{"formula": "AsY", "sg": "P6₃/mmc", "case": "(213̄0) surface", "xc": "ML-r2SCAN", "surface energy [J/m²]": 1.07}
{"formula": "hexagonal MoS₂ (0001)/4H SiC (0001)B heterojunction, coincidence cell 2", "xc": "ML-r²SCAN+rVV10 with HSE06 band edges", "valence offset (film less substrate) [eV]": 0.17}
{"formula": "CaMo₃Se₃", "sg": "P6₃/m", "xc": "ML-HSE06 with spin-orbit coupling", "predicted band gap [eV]": 0.00}
{"formula": "Fm-3m Ir(111) on I4/mmm Ba2ZnN2(110)", "xc": "ML-r²SCAN+rVV10 with HSE06 band edges", "remark": "this method failed a lab check", "electron barrier [eV]": 0.10}
{"formula": "Li2InLuS4", "sg": "I-4", "xc": "ML-HSE06", "predicted band gap [eV]": 3.77}
{"formula": "In₃Mn₂SiTa₃", "sg": "P4̄2₁m", "xc": "ML-r2SCAN", "predicted band gap [eV]": 0.00}
{"formula": "MgO₆P₂", "sg": "P3̄1m", "case": "interstitial P (Pᵢ)", "xc": "ML-r²SCAN with HSE06 band edges", "remark": "further charges may be stable", "transition level above valence band (+1/0) [eV]": 5.25}
{"formula": "glassy Se₀.₇As₀.₂₄Si₀.₀₆", "xc": "ML-r²SCAN+D3", "remark": "a learned potential made the glass", "formation energy [eV/atom]": -0.07}
{"formula": "Au₃Ca", "sg": "I4/mmm", "xc": "ML-LDA", "shear modulus [GPa]": 27.0}
{"formula": "AlCaGaS₄", "sg": "Cmc2₁", "case": "Ti-on-Al substitution (TiAl), in the growth that favours it most", "xc": "ML-r²SCAN with HSE06 band edges", "remark": "further charges may be stable", "formation energy with Fermi level in mid gap [eV]": 0.80}
{"formula": "Fe₉Ge", "sg": "R3̄m", "case": "(0001) surface", "xc": "ML-r2SCAN", "work function [eV]": 4.57}
{"formula": "Cs₁₃Pt₅Rb₃Te₃", "sg": "Pmn2₁", "xc": "ML-r²SCAN+rVV10", "mean electron effective mass [electron masses]": 0.81}